orthorhombic SiGe2BP5 (space group Aem2, orthorhombic)
functional: ML-r²SCAN+rVV10
modulus of rigidity (G): 62 GPa

rhombohedral Ni15Al6Mn4Mg (space group R3m, rhombohedral)
functional: ML-r²SCAN
compression modulus: 165 GPa

a-Y-Si-Sr-O-N (cation ratio Y:Si:Sr = 44:42:14, N/(N+O) = 0.23)
functional: ML-r²SCAN
remark: a learned potential made the glass
ΔEf: -2.93 eV atom⁻¹

RbTlCdSe3 (space group Cc)
functional: ML-HSE
predicted electronic band gap: 1.57 eV

hexagonal AcBr3 (space group P63/m, hexagonal), at 300 kelvin
functional: ML-r²SCAN+rVV10
lattice thermal conductivity without isotope scattering: 1.78 W/(m·K)

MgMnSn (space group F-43m)
functional: ML-r²SCAN
electronic part of the relative permittivity (εel): 16.9

a-LaSiScOx (La:Si:Sc = 51:38:11)
functional: ML-r²SCAN with HSE06's shift
remark: a learned potential made the glass; this method failed a lab check
predicted Tauc optical gap: 5.98 eV

Zr2N2S(0001) [P63/mmc]/AlInN2(100) [Pmc21] [wurtzite (11-20)]
functional: ML-r²SCAN+rVV10 with HSE06 band edges
band offset VBM(Zr2N2S) − VBM(AlInN2): 0.84 eV

monoclinic Ni3Ta6Hf2TbC3 (space group P21/c, monoclinic)
functional: ML-r²SCAN
enthalpy of formation: -0.55 eV atom⁻¹

KNbxSb1−xO3 (x = 0.5)/BaTiO3 grown on SrZr0.75Sn0.25O3(001)
functional: an ML model of a dielectric-dependent hybrid+SOC
remark: this method failed a lab check
band offset CBM(BaTiO3) − CBM(KNb0.5Sb0.5O3): -0.49 eV

monoclinic LaRbSiS4 (space group P21, monoclinic)
functional: ML-r²SCAN+rVV10
enthalpy of formation: -1.71 eV atom⁻¹

orthorhombic Ir2NbTaLa2 (space group Ibam, orthorhombic)
functional: ML-r²SCAN
enthalpy of formation: -0.61 eV atom⁻¹

orthorhombic Y2S2BrCl (space group Pmm2, orthorhombic)
functional: ML-r²SCAN+rVV10
CBM effective mass: 0.94 m_e

tetragonal Cr2SbO6 (space group P42/mnm, tetragonal)
functional: ML-r²SCAN
Drude plasma frequency: 1.07 eV

Mg2SiS4 (space group Pnma), Si on S's site
functional: ML-HSE
remark: further charges may be stable
E(0/-1) - E_VBM: 2.63 eV

ScIr2/CdSe(0001) Schottky contact
functional: ML-r²SCAN
interface energy: 0.02 J/m²